Rough figures, taken from calculations and perturbed at random

approximate HSE06 predicts that the Sn_In substitutional defect directly beside the H_i defect in bixbyite In2O3 (space group Ia-3) has a binding energy (positive if they attract) (Sn_In(+1) + H_i(+1) → Sn_In–H_i(+2)) of -0.53 eV. approximate HSE06 predicts that the first-neighbour pair formed by substitutional Cd on the Ga site and the N monovacancy in wurtzite GaN (space group P63mc) has a binding energy (positive if they attract) (Cd_Ga(0) + v_N(+2) → Cd_Ga–v_N(+2)) of 2.25 eV. approximate HSE06 predicts that a Li atom occupying a Be site beside Li at a Be site in wurtzite BeO has a complex binding energy for total charge 0 of 0.41 eV. approximate HSE06 predicts that one Li atom in place of a host Ga atom directly beside one Li atom in place of a host Ga atom in beta-Ga2O3 (space group C2/m) has a fixed-charge binding energy for Li_Ga(-1) + Li_Ga(0) → Li_Ga–Li_Ga(-1) of 1.37 eV. approximate HSE06 predicts that the F-on-O substitution directly beside the Mg_Hf substitutional defect in polar orthorhombic HfO2 has a ε(-1/-3) − E_V of 5.54 eV. approximate HSE06 gives C on O's site next to C on O's site in baddeleyite (ZrO2) (remark: a level of C_O–C_O may be missing) a E_B (neutral) of 4.26 eV. approximate HSE06 predicts that the Cu-on-Zn substitution as a nearest neighbour of the V_Zn defect in wurtzite ZnO (space group P63mc) has a pair binding energy at total charge 0 of -0.1 eV. approximate HSE06 gives a vacancy on the O site beside a Ga_Ti substitution in rutile TiO2 (space group P42/mnm) (remark: sensitive to the host's soft mode) a ε(+1/0) − E_V of 3.07 eV. approximate HSE06 gives the V_C-V_C complex in diamond (C) a stabilization energy of the pair in v_C(+1) + v_C(+1) → v_C–v_C(+2) of 3.67 eV. approximate HSE06 predicts that La on the Hf site paired with Sr in place of one Hf atom in HfZrO4 (space group Pc) (an ordered alloy) (remark: the host may rearrange around La_Hf–Sr_Hf(-1)) has a ε(-1/-3) referenced to the valence band edge of 1.26 eV. approximate r2SCAN predicts that the 0 state of Ar(i) in Si3N4 (space group P63/m) (β-phase) has a migration barrier (along [0 0 1]) of 0.55 eV. approximate HSE06 gives Cl on C's site next to Sc on Si's site in 4H-SiC a binding energy (positive if they attract) (Cl_C(+3) + Sc_Si(-1) → Cl_C–Sc_Si(+2)) of 2.11 eV. approximate HSE06 gives Ca on Al's site next to Cl on O's site in α-Al2O3 a stabilization energy of the pair in Ca_Al(0) + Cl_O(+1) → Ca_Al–Cl_O(+1) of 1.31 eV. approximate HSE06 predicts that the 1NN complex of the Mg-on-Ga substitution with one H atom in an interstitial position in zinc-blende GaAs has a E(0/-2) − E_VBM of 1.46 eV. approximate r2SCAN predicts that interstitial W diffusion in SnO (space group P4/nmm) (tetragonal, charge +2, unpaired electrons: 2) (remark: The search reached its limit of time before it had tried every likely hop, so a lower path is likelier than usual; r2SCAN's barrier changed by +0.36 eV from the smaller supercell to the larger, so it may not be converged in the cell's size; If the spin changes on the way, to 0 unpaired electrons, the barrier in r2SCAN could be as low as 2.15 eV; If the spin changes on the way, to 0 unpaired electrons, the barrier in HSE06 could be as low as 2.08 eV) has a diffusion barrier (within the (0 0 1) plane) of 1.95 eV. approximate HSE06 predicts that a single In vacancy in the first coordination shell of the Al-on-Ga substitution in crystalline InGaZnO4, with Ga and Zn ordered in rows (remark: Al_Ga–v_In(-2) can rearrange into a lower defect; Al_Ga–v_In can rearrange into a lower defect) has a thermodynamic charge transition level (-2/-3) from the valence band of 1.97 eV. approximate HSE06 gives a nearest-neighbor pair of the Si vacancy and substitutional F on the O sublattice in zircon-type HfSiO4 (remark: F_O–v_Si(+1) can rearrange into a lower defect; the host may rearrange around F_O–v_Si(+1); the host may rearrange around F_O–v_Si(0); F_O–v_Si can rearrange into a lower defect) a +1/0 thermodynamic level (from VBM) of 1.98 eV. approximate HSE06 gives the 1NN complex of a vacancy on the Al sublattice with one H atom in an interstitial position in rhombohedral LaAlO3 (space group R-3c) (remark: the host may rearrange around v_Al–H_i(0)) a neutral binding energy of 7.19 eV. approximate r2SCAN predicts that Pd(i)^0 in zinc-blende ZnSe (remark: The lowest form's or the saddle's largest moves, in the smaller cell and then in HSE06, add up to over 0.8 Å, so HSE06's value is less sure) has a diffusion barrier (in all three dimensions) of 0.34 eV. approximate HSE06 gives substitutional Ca on the Al sublattice beside C substituting for N in wurtzite AlN (space group P63mc) a charge transition level (-1/-2) below the conduction band minimum of 2.09 eV. approximate HSE06 gives a vacant Mo site adjacent to Nb on the Mo sublattice in 2H-MoS2 (space group P63/mmc) a E(-1/-2) − E_VBM of 0.71 eV. approximate HSE06 gives W in interstitial configuration [+1] in Si (space group Fd-3m) (diamond-cubic, unpaired electrons: 1) (remark: If the spin changes on the way, to 3 unpaired electrons, the barrier in r2SCAN could be as low as 2.05 eV; If the spin changes on the way, to 3 unpaired electrons, the barrier in HSE06 could be as low as 1.92 eV) a kinetic barrier to long-range diffusion (in all three dimensions) of 2.05 eV. approximate r2SCAN predicts that the interstitial F atom, q = -1 in CdTe (space group F-43m) (zinc-blende) has a diffusion barrier (in all three dimensions) of 0.23 eV. approximate HSE06 gives a single N atom replacing O adjacent to La occupying one Zr site in zircon, ZrSiO4 a stabilization energy of the pair in La_Zr(-1) + N_O(+1) → La_Zr–N_O(0) of 0.05 eV.